Estimates, from a fitted model

# ML-estimated incompressibility [GPa]; ML-estimated formation enthalpy [eV/atom]
EuIr$_{2}$B$_{2}$C 200 -0.56
LiCr$_{4}$NiO$_{8}$ 180 -2.24
NaOsO$_{2.95}$N$_{0.05}$ 140 -1.41
Sr$_{2}$AsC 39 -0.66
Tl$_{3}$V 50 0.19
LaAs$_{7}$ 50 -0.42
erbium(III) hydride 90 -0.62
ZrAl$_{2}$O$_{5}$ 180 -3.57
hexagonal Nd$_{0.75}$La$_{0.25}$ (P6$_{3}$/mmc) 31 -0.05
CsAlGeO$_{4}$ 46 -2.62
VPCCl4O (P63/m) 11 -1.04
rhombohedral F$_{6}$GeNi (R-3) 33 -2.53
TiYbAlN 130 -1.10
Cs$_{0.94}$La$_{0.06}$ 2.3 -0.06
Ba3Al4O9 90 -3.41
MnAgF3 77 -2.23
Sr3Sn2Se5 41 -1.50
Mn$_{0.6}$Sn$_{3.4}$ 54 -0.05
BaMnF6 48 -3.25
Cs3K2Rb2NdCl10 15 -2.36
Tl$_{2}$FeF$_{5}$ 28 -2.21
BaAg4Se0.18S2.82 48 -0.70
CrO 150 -1.94
TiY$_{2}$ 52 -0.04